Compound & Functional & Remark & Work of separation [J/m²] \\
\hline
film of K₂O(111) (Fm3̄m) on Cu(111) (Fm3̄m), fit 4 & ML-r2SCAN+rVV10 & this method failed a lab check & 0.56 \\
film of AlF₃(112̄0) (R3̄c) on Cu₂CdGeS₄(010) (Pmn2₁) & ML-r2SCAN+rVV10 & this method failed a lab check & 0.38 \\
film of Sb₂Te(0001) (P3̄m1) on RbN₃(001) (I4/mcm) & ML-r2SCAN+rVV10 & this method failed a lab check & 0.21 \\
film of Co₂Si(100) (Pnma) on CaO₂(001) (I4/mmm) & ML-r2SCAN+rVV10 & this method failed a lab check & 4.62 \\
film of Al₂O₃(100) (C2/m) on Hf₃Al₃C₅(0001) (P6₃/mmc) & ML-r2SCAN+rVV10 & this method failed a lab check & 1.36 \\
film of SrWO₄(001) (I4₁/a) on GaPO₄(101̄0) (P3₁21), fit 3 & ML-r2SCAN+rVV10 & this method failed a lab check & 0.82 \\
film of Ni₅Ge₃(100) (C2) on IrGe(001) (Pnma) & ML-r2SCAN+rVV10 & this method failed a lab check & 3.08 \\
film of Ba₂PbO₄(001) (I4/mmm) on RbBr(110) (Fm3̄m) & ML-r2SCAN+rVV10 & this method failed a lab check & 0.36 \\
film of BaF₂(110) (Fm3̄m) on InI(010) (Cmcm) & ML-r2SCAN+rVV10 & this method failed a lab check & 0.32 \\
film of SrMg₂Bi₂(0001) (P3̄m1) on RbSmS₂(0001) (R3̄m) & ML-r2SCAN+rVV10 & this method failed a lab check & 0.17 \\
Pbcm PbO(100) on F-43m ZnS(110) & ML-r2SCAN+rVV10 & this method failed a lab check & 0.25 \\
film of Ta₂B(211) (I4/mcm) on TiTc(100) (Pm3̄m) & ML-r2SCAN+rVV10 & this method failed a lab check & 5.72 \\
film of Sr₃V₂O₈(0001) (R3̄m) on SrZrN₂(101̄4) (R3̄m) & ML-r2SCAN+rVV10 & this method failed a lab check & 0.94 \\
film of NaI(100) (Fm3̄m) on LiF(100) (Fm3̄m) & ML-r2SCAN+rVV10 & this method failed a lab check & 0.17 \\
I41md NbAs(001) on P-3m1 CaCd2P2(0001) & ML-r2SCAN+rVV10 & this method failed a lab check & 2.30 \\
film of BaAg₂(011) (Imma) on Cu₃Al(100) (Pmmn) & ML-r2SCAN+rVV10 & this method failed a lab check & 1.65 \\
film of ZrSiO₄(100) (I4₁/amd) on AlAsO₄(011̄2) (P3₁21) & ML-r2SCAN+rVV10 & this method failed a lab check & 1.64 \\
Fm-3m MgO(100) on Pnnm RuP2(101) & ML-r2SCAN+rVV10 & this method failed a lab check & 0.71 \\
film of Hf₂Si(001) (I4/mcm) on Sr₂Ta₂O₇(010) (Cmcm), fit 2 & ML-r2SCAN+rVV10 & this method failed a lab check & 1.86 \\
film of TaN(100) (Fm3̄m) on InN(0001)A (P6₃mc) & ML-r2SCAN+rVV10 & this method failed a lab check & 2.89 \\
P-62m Pd2Si(10-10) on Im-3m Cr(100) & ML-r2SCAN+rVV10 & this method failed a lab check & 3.29 \\
film of Ta₂C(0001) (P3̄m1) on SrHfO₃(001) (Pnma) & ML-r2SCAN+rVV10 & this method failed a lab check & 2.22 \\
Pa-3 PtAs2(110) on Fd-3m Si(100), fit 2 & ML-r2SCAN+rVV10 & this method failed a lab check & 2.15 \\
film of MgTi₂O₅(001) (Cmcm) on BaAgSb(101̄0) (P6₃/mmc) & ML-r2SCAN+rVV10 & this method failed a lab check & 0.56 \\
film of NbAu₂(101̄0) (P6/mmm) on AlNbO₄(110) (C2/m) & ML-r2SCAN+rVV10 & this method failed a lab check & 2.25 \\
P21/c Co2Al9(001) on F-43m AgI(110) & ML-r2SCAN+rVV10 & this method failed a lab check & 1.05 \\
film of Cu₂MgSiS₄(110) (Pmn2₁) on MoN(112̄0) (P6₃mc) & ML-r2SCAN+rVV10 & this method failed a lab check & 1.49 \\
film of CuS(0001) (P6₃/mmc) on TaBO₄(110) (I4₁/amd) & ML-r2SCAN+rVV10 & this method failed a lab check & 0.59 \\
film of NiSb(101̄0) (P6₃/mmc) on NiAs(101̄1) (P6₃/mmc), fit 3 & ML-r2SCAN+rVV10 & this method failed a lab check & 1.67 \\
film of Ti₂AlC(0001) (P6₃/mmc) on Zr₅Al₃C(101̄1) (P6₃/mcm), fit 2 & ML-r2SCAN+rVV10 & this method failed a lab check & 3.68 \\
Fm-3m PbF2(110) on R-3m RbLaO2(10-14) & ML-r2SCAN+rVV10 & this method failed a lab check & 0.82 \\
film of RuO₂(110) (P4₂/mnm) on Cu₃Al(100) (Pmmn), fit 3 & ML-r2SCAN+rVV10 & this method failed a lab check & 2.43 \\